# Surrogate-model predictions

monoclinic C10H16PtO9S (#4) by ML-r2SCAN+rVV10 -> average electron effective mass 8.7 m_0
orthorhombic GdAu2(PO4)4 (#40) by ML-DFT-r2SCAN -> average electron effective mass 6.4 m_0
trigonal CuCd4O5 (#156) by ML-DD-r2SCANH with spin-orbit coupling -> predicted energy band gap 1.00 eV
trigonal Zr4P3Te2 (#164) by ML-DFT-r2SCAN -> predicted energy band gap 0.00 eV
monoclinic Zr2GaTe (#12) by ML-r2SCAN+rVV10 -> shear modulus μ 55 GPa
monolayer h-BN on 1T-TaS2 by ML-r2SCAN+rVV10 with HSE06 band edges (remark: this method failed a lab check) -> electron injection barrier 3.93 eV
trigonal ordered Sr0.5Ca0.5Y2O4 (#163) by ML-r2SCANh -> static ε_r 14.7
crystalline La in contact with a-ZrO2, interfacial oxygen 7 nm⁻² by ML-DFT-r2SCAN (remark: a learned potential made the glass) -> unrelaxed work of adhesion 4.14 J m-2
Si1−xGex (x = 0.1875)–AlP heterointerface, coherently strained to (001)-oriented CdS by ML-HSE06+SOC (remark: this method failed a lab check) -> ΔE_v (Si0.8125Ge0.1875 relative to AlP) 0.81 eV
film of W(110) on ZnF2(100) by ML-r2SCAN+rVV10 (remark: this method failed a lab check) -> W_sep 1.57 J m-2
amorphous Fe0.9Ca0.1O1.45 on GaN by ML-r2SCAN with hybrid band edges (remark: a learned potential made the glass; this method failed a lab check) -> conduction band offset (CBO, barrier for electrons) 1.01 eV
monolayer GaS on VTe2 by ML-r2SCAN+rVV10 -> rigid work of separation 0.25 J m-2